Estimates from a network trained on simulations for known or invented materials (not first-principles results):

With ML-r²SCAN+U, we obtain for As2O5 (arsenic anhydride) (No. 15) a modulus of elasticity in shear of 81 GPa.
Calculations on the (1 1 0) GaZrSbO6 surface (No. 102) with ML-r²SCAN+rVV10 yield an ionization potential of 7.73 eV.
With ML-r²SCAN+rVV10, we obtain for amorphous Si0.53B0.31Sn0.16O0.942N0.602 (remark: a learned potential made the glass) a per-atom formation energy of -1.89 eV atom⁻¹.
With ML-r²SCAN, we obtain for Y3PtGe3 (C2/m) a predicted energy band gap of 0.00 eV.
Calculations on the (11-20) Zr3Cu3Ni4SnRh3 surface (No. 156) with ML-r²SCAN yield a work function Φ of 4.26 eV.
With ML-HSE, we obtain for the (10-10) AlVO3 surface (No. 194) (from the bulk band edges) an ionization potential of 5.53 eV.
With ML-r²SCAN, we obtain for amorphous Si0.7Sc0.24Mg0.06O1.171N0.433 (remark: a learned potential made the glass) a predicted band gap (tail states included) of 3.27 eV.
With ML-r²SCAN+rVV10 with HSE06 band edges, we obtain for CaCN2(01-12) with an InAs(110) overlayer, lattice match 2 a VBO (InAs − CaCN2) of 1.41 eV.
Calculations on NaInP2Se7 (No. 5) with ML-r²SCAN+rVV10 yield an electron effective mass of 0.70 m0.
With ML-r²SCAN, we obtain for amorphous 24.2Ga2O3-36SnO2-28.6SiO2-11.2ZnO (mol%) (remark: a learned potential made the glass) a static k value of 10.4.
With ML-HSE06 + spin-orbit coupling, we obtain for InAs0.9375Sb0.0625/GaP0.25Sb0.75 on In0.275Al0.725As(001) (remark: this method failed a lab check) a CBO (GaP0.25Sb0.75 − InAs0.9375Sb0.0625) of 0.96 eV.
Calculations on K11Bi5O12 (No. 8) with ML-r²SCAN (remark: without LO-TO splitting) yield a maximum zone-center phonon frequency (no LO-TO splitting) of 637 cm^-1.
Calculations on C6H18F4O2P2Si (P21/c) with ML-r²SCAN+rVV10 yield an E_f of -0.83 eV atom⁻¹.
With ML-r²SCAN, we obtain for CaCO3 (Pnma) a modulus of elasticity in shear of 36.4 GPa.
Calculations on SrGaN6 (No. 166) with ML-r²SCAN yield a plasma frequency of 2.40 eV.
Calculations on the (0001) TiVGaC surface (No. 186) with ML-r²SCAN yield a work function Φ of 4.60 eV.
Calculations on a H_i center in LaCuTeS (No. 14) with ML-r²SCAN with HSE06 band edges (remark: further charges may be stable) yield a (+/0) charge transition level above the VBM of 0.46 eV.
Calculations on InAs0.75Sb0.25/InAs0.5P0.5 on GaSb(110) with ML-HSE06 + spin-orbit coupling (remark: this method failed a lab check) yield a VBO (InAs0.75Sb0.25 − InAs0.5P0.5) of 0.43 eV.
Calculations on the (3 1 1) MgCdSn2P4 surface (No. 39) with ML-RPBE yield a Cl adsorption energy (RPBE) of -0.75 eV.
Calculations on LaSbO3 (P4/nmm) with ML-r²SCAN yield a modulus of elasticity in shear of 29.4 GPa.
With ML-r²SCAN+U, we obtain for the (1 1 0) CuNiMo2O8 surface (No. 12) (from the bulk band edges) an ionization potential of 8.23 eV.
With ML-r²SCAN with HSE06 band edges, we obtain for an Al_Si center in Si (elemental silicon) (No. 194) (in the growth that favours it most) (remark: further charges may be stable) a formation energy (E_F = E_g/2) of 0.55 eV.
Calculations on Rb2LaScHg2Te6 (No. 63) with ML-r²SCAN+rVV10 yield an electron effective mass of 0.44 m0.
With ML-r²SCAN+rVV10 with HSE06 band edges, we obtain for BaI2(100) with an In2O3(110) overlayer a VBO (In2O3 − BaI2) of -1.06 eV.